Estimated by a model fitted to DFT

| Compound | Space group | System | Functional | Remark | Result |
|---|---|---|---|---|---|
| baddeleyite (ZrO$_2$) | - | gallium-copper pair (Ga$_{\mathrm{Zr}}$–Cu$_{\mathrm{i}}$) | ML-estimated HSE06 | shallow levels aren't counted | trap level E$_t$ − E$_v$ (+/2+) 0.73 eV |
| ZnO | - | indium-silicon pair (In$_{\mathrm{Zn}}$–Si$_{\mathrm{O}}$) | estimated HSE06 | shallow levels aren't counted | trap level E$_t$ − E$_v$ (3+/5+) 0.13 eV |
| wurtzite BeO | P6$_3$mc | diffusion of oxygen-site fluorine via oxygen vacancies, 1+ charge state | estimated HSE06 | - | migration barrier 4.81 eV |
| diamond-cubic Ge | Fd-3m | Sb on Ge's site next to interstitial K | ML-predicted HSE06 | - | binding energy (positive if bound) for Fermi energy at mid-gap -0.25 eV |
| 4H-SiC | P63mc | Cl on C's site next to S on C's site | ML-estimated HSE06 | shallow levels aren't counted | trap depth E$_c$ − E$_t$ (3+/4+) 2.06 eV |
| bixbyite In$_2$O$_3$ | Ia-3 | scandium-scandium pair (Sc$_{\mathrm{In}}$–Sc$_{\mathrm{In}}$) | ML-estimated HSE06 | shallow levels aren't counted | trap depth E$_c$ − E$_t$ (0/+) 2.09 eV |
| monoclinic HfO$_2$ | - | silver-fluorine pair (Ag$_{\mathrm{Hf}}$–F$_{\mathrm{O}}$) | ML-estimated HSE06 | - | binding energy (positive if bound) for neutral pair from neutral constituents 5.47 eV |
| α-quartz SiO$_2$ | P3$_2$21 | diffusion of interstitial bromine, 1- charge state | ML-predicted r2SCAN | - | migration barrier 0.23 eV |
| Si | - | platinum-cobalt pair (Pt$_{\mathrm{Si}}$–Co$_{\mathrm{i}}$) | surrogate HSE06 | shallow levels aren't counted | trap level E$_t$ − E$_v$ (-/0) 0.86 eV |
| AlN | - | zirconium-cobalt pair (Zr$_{\mathrm{Al}}$–Co$_{\mathrm{i}}$) | ML-estimated HSE06 | - | binding energy (positive if bound) for neutral pair from neutral constituents 1.15 eV |
| InP | - | tellurium-vacancy pair (Te$_{\mathrm{P}}$–V$_{\mathrm{P}}$) | ML-estimated HSE06 | - | binding energy (positive if bound) for Te$_{\mathrm{P}}^{+}$ + V$_{\mathrm{P}}^{-}$ ⇌ (Te$_{\mathrm{P}}$–V$_{\mathrm{P}}$)$^{0}$ 0.65 eV |
| theta-Al$_2$O$_3$ | - | sulfur-silicon pair (S$_{\mathrm{O}}$–Si$_{\mathrm{Al}}$) | ML-HSE06 | shallow levels aren't counted | trap depth E$_c$ − E$_t$ (-/+) 0.66 eV |
| GaN | - | diffusion of interstitial hydrogen, 1- charge state | ML-r2SCAN | - | migration barrier 1.67 eV |
| ordered ferroelectric HfZrO$_4$ | Pc | diffusion of interstitial iron, neutral charge state | estimated r2SCAN | - | migration barrier 1.49 eV |
| A-La$_2$O$_3$ | - | carbon-beryllium pair (C$_{\mathrm{La}}$–Be$_{\mathrm{i}}$) | ML-HSE06 | - | binding energy (positive if bound) for C$_{\mathrm{La}}^{-}$ + Be$_{\mathrm{i}}^{0}$ ⇌ (C$_{\mathrm{La}}$–Be$_{\mathrm{i}}$)$^{-}$ 2.57 eV |
| ceria (CeO2) | Fm-3m | interstitial N next to interstitial vanadium (V, which isn't a vacancy) | ML-HSE06 | shallow levels aren't counted | trap level E$_t$ − E$_v$ (0/+) 2.73 eV |
| beta-Si3N4 | P63/m | In on Si's site next to Ti on Si's site | estimated HSE06 | - | binding energy (positive if bound) for neutral pair from neutral constituents 0.11 eV |
| β-Ga$_2$O$_3$ | C2/m | hafnium-tungsten pair (Hf$_{\mathrm{Ga}}$–W$_{\mathrm{Ga}}$) | ML-predicted HSE06 | - | binding energy (positive if bound) for neutral pair from neutral constituents 0.07 eV |
| C | Fd-3m | Bi on C's site next to interstitial Cl | surrogate HSE06 | - | binding energy (positive if bound) for Fermi energy at mid-gap 0.9 eV |
| CdTe | - | diffusion of interstitial calcium, 2+ charge state | surrogate HSE06 | - | migration barrier 0.9 eV |